Estimated by a model fitted to DFT

{"compound": "SiC", "space_group": "F-43m", "system": "Ni migration by the interstitial mechanism, 3C, charge +2", "method": "estimated HSE06", "hopping barrier for long-range diffusion [eV]": 2.84}
{"compound": "ZrO2", "space_group": "P21/c", "system": "As_O–V_O pair, q = -1, monoclinic", "method": "estimated HSE06", "long-range migration barrier [eV]": 2.98}